* RaLaFe2O5 in Pmma, (012) surface, from the bulk band edges: ML-HSE06 IP 4.0 eV
* orthorhombic CdMnCrS4 in Imma: ML-HSE06 estimated electronic band gap 0.0 eV
* ML WS2 supported on Cu (100): ML-r²SCAN+rVV10 with HSE06 band edges (remark: this method failed a lab check) n-type Schottky barrier height 0.6 eV
* monoclinic Ba3PtN in P21/m: ML-r2SCAN electron-phonon resistivity at 300 K 125 μΩ cm
* monoclinic RbGaS2 in C2/c, (11-1)-oriented surface: ML-r²SCAN+rVV10 γ_surf 0.3 J m-2
* monoclinic Li3TaO4 (001) contacted by cubic PrH2 (110): ML-r²SCAN+rVV10 with HSE06 band edges (remark: this method failed a lab check; 4f levels left out) n-type Schottky barrier height 1.1 eV
* crystalline HfMoC2 on amorphous SiO2: ML-r2SCAN (remark: a learned potential made the glass; this method failed a lab check) gate electrode EWF 3.9 eV
* amorphous Mg49Si26Y25 oxide: ML-r2SCAN (remark: a learned potential made the glass) per-atom formation energy -3.2 eV per atom
* trigonal Ba2ZnO3 in P-3m1, point defect Va_O: ML-r²SCAN with HSE06 band edges (remark: further charges may be stable) E(+/0) - E_VBM 2.7 eV
* largely disordered Tl3Mg electrode on a-ZrO2: ML-r2SCAN (remark: a learned potential made the glass; this method failed a lab check) gate electrode EWF 3.7 eV
* rhombohedral CrFe9Co6Cu5Pt21 in R3m: ML-r2SCAN intraband plasma frequency 4.6 eV
* orthorhombic LaBiO2I2 in Pmm2: ML-PBE0 estimated electronic band gap 3.6 eV
* La5Y3Se8 in R-3m: ML-r²SCAN+rVV10 formation energy per atom -2.2 eV per atom
* Pt2Bi2Te5 in C2/m: ML-r²SCAN+rVV10 estimated electronic band gap 0.0 eV
* tetragonal Co15ZnAl4 in P4/mmm, (001)-oriented surface: ML-r2SCAN γ_surf 2.2 J m-2
* NaCl-type KI (110)/orthorhombic Pb2OClF (001) stack: ML-r²SCAN+rVV10 with HSE06 band edges valence-band edge of the film above that of the substrate 0.6 eV